Crystal	Space group	System	Functional	Formation energy before relaxation [eV]
SrHfN2	P4/nmm	neutral N vacancy, N-rich	ML-r2SCAN	4.05
TaVRhIr	I-4m2	neutral vacancy on the rhodium sublattice (v_Rh), Rh-rich growth conditions	ML-r2SCAN	3.29
Sc2S	P31m	neutral vacancy on the scandium sublattice (V_Sc), Sc-rich growth conditions	ML-r2SCAN+rVV10	2.11
HfCo	Pm-3m	neutral vacancy on the cobalt sublattice (V_Co), Co-rich growth conditions	ML-r2SCAN	2.05
BiNiO3	Pnma	neutral vacancy on the nickel sublattice (V_Ni), Ni-rich growth conditions	ML-r2SCAN	4.01
O6MgSb2	P-62m	neutral O vacancy, O-rich	ML-r2SCAN+rVV10	3.95
SrNb2O6	Pbam	neutral vacancy on the niobium sublattice (V_Nb), Nb-rich growth conditions	ML-r2SCAN	19.2
BaSi5O11	P2_1/c	neutral vacancy on the oxygen sublattice (V_O), O-rich growth conditions	ML-r2SCAN	6.6
CaPt5P2	Immm	neutral vacancy on the platinum sublattice (V_Pt), Pt-rich growth conditions	ML-r2SCAN	0.99
Mg3(O2)4	R-3	neutral vacancy on the oxygen sublattice (V_O), O-rich growth conditions	ML-r2SCAN+U	1.24
Heusler Pd2HfGa	-	neutral vacancy on the palladium sublattice (V_Pd), Pd-rich growth conditions	ML-r2SCAN	1.51
LaAuGa	Pnma	neutral vacancy on the gallium sublattice (V_Ga), Ga-rich growth conditions	ML-r2SCAN	1.68
Ta2Ir5Si	P4/mmm	neutral Ta vacancy, Ta-rich	ML-r2SCAN	2.48
BaTiSiO5	C2/c	neutral Ba vacancy, Ba-rich	ML-r2SCAN	11.4
Zr6AlIn9Ga8	Fdd2	neutral Zr vacancy, Zr-rich	ML-r2SCAN	2.47
RbBaTiTaO6	C2/m	neutral vacancy on the barium sublattice (V_Ba), Ba-rich growth conditions	ML-r2SCAN	10.5
Ba2Ca2Sb2O	P6_3/mmc	neutral vacancy on the antimony sublattice (V_Sb), Sb-rich growth conditions	ML-r2SCAN	4.18
La5Ru2Te2	Cmce	neutral Te vacancy, Te-rich	ML-r2SCAN	4.25
Fe6Ni16Si7	Fm-3m	neutral vacancy on the silicon sublattice (V_Si), Si-rich growth conditions	ML-r2SCAN	3.00
Ga3VTe4	P-43m	neutral vacancy on the tellurium sublattice (v_Te), Te-rich growth conditions	ML-r2SCAN	3.41
BiIn3S6	P21/m	neutral In vacancy, In-rich	ML-r2SCAN+rVV10	5.9
BaCo2Si2	I4/mmm	neutral vacancy on the silicon sublattice (V_Si), Si-rich growth conditions	ML-r2SCAN	3.39
KYGeSe3	P2_1/m	neutral vacancy on the yttrium sublattice (V_Y), Y-rich growth conditions	ML-r2SCAN+rVV10	8.8
Hf6Sc6Sb4P4Au	P-6m2	neutral vacancy on the phosphorus sublattice (V_P), P-rich growth conditions	ML-r2SCAN	4.23
MnCo3B2	P4/mbm	neutral vacancy on the boron sublattice (V_B), B-rich growth conditions	ML-r2SCAN	1.65
NbON	P2_1/c	neutral vacancy on the niobium sublattice (V_Nb), Nb-rich growth conditions	ML-r2SCAN	14.9
Rb2TiP2	Ibam	neutral vacancy on the titanium sublattice (V_Ti), Ti-rich growth conditions	ML-r2SCAN	5.9
ZnAl2Se4	Fd-3m	neutral vacancy on the aluminum sublattice (V_Al), Al-rich growth conditions	ML-r2SCAN	5.7
HgGa2O4	Fd-3m	neutral vacancy on the oxygen sublattice (V_O), O-rich growth conditions	ML-r2SCAN	3.87
Ag2RhO4	I4/mmm	neutral vacancy on the rhodium sublattice (V_Rh), Rh-rich growth conditions	ML-r2SCAN+U	6.7
Fe3SiGe2	Fmm2	neutral vacancy on the iron sublattice (V_Fe), Fe-rich growth conditions	ML-r2SCAN	1.00
Ba5Ir3O12	P-62m	neutral vacancy on the iridium sublattice (V_Ir), Ir-rich growth conditions	ML-r2SCAN	7.8